orthorhombic Mn₃Al₃Zn₅Fe₅ [Cmmm, #65] by ML-DFT (PBEsol) -> resistivity ρ at 300 K 31.9 uOhm cm
tetragonal TaNb₄S₄ [I4/m, #87] by ML-DFT (PBEsol) -> resistivity ρ at 300 K 72 uOhm cm
orthorhombic Y₂CoC [Cmcm, #63] by ML-r2SCAN meta-GGA -> resistivity ρ at 300 K 72 uOhm cm
hexagonal Ni₃Zn₂Si [P6/mmm, #191] by ML-r2SCAN meta-GGA -> resistivity ρ at 300 K 9.7 uOhm cm
rhombohedral FeRh₄Si₂ [R3̄m, #166] by ML-DFT (PBEsol) -> resistivity ρ at 300 K 8.9 uOhm cm
tetragonal BiCu₃S₄ [I4̄2m, #121] by ML-PBEsol with spin–orbit coupling -> resistivity ρ at 300 K 77 uOhm cm
hexagonal TaBeB [P6₃/mmc, #194] by ML-r2SCAN meta-GGA -> resistivity ρ at 300 K 9.7 uOhm cm
cubic Fe₃Pd [Pm3̄n, #223] by ML-r2SCAN meta-GGA -> resistivity ρ at 300 K 7.2 uOhm cm